Machine-learning estimates, not calculations

| Crystal | Space group | System | Theory | Result |
|---|---|---|---|---|
| diamond cubic Si | Fd-3m | Ag on Si's site next to interstitial vanadium (V, which isn't a vacancy) | ML-HSE | pairing energy for E<sub>F</sub> at midgap (positive = bound) 1.63 eV |
| indium monophosphide | - | phosphorus-vacancy-assisted migration of phosphorus-site sulfur, q = -2 | ML-r²SCAN | migration barrier 2.28 eV |
| aluminium arsenide | - | lanthanum-on-aluminum substitution complexed with a copper-on-aluminum substitution | surrogate HSE | pairing energy for neutral pair from neutral constituents (positive = bound) 0.24 eV |
| zinc-blende ZnS | F-43m, #216 | zinc-vacancy-assisted migration of zinc-site nickel, q = -1 | surrogate r²SCAN | migration barrier 1.37 eV |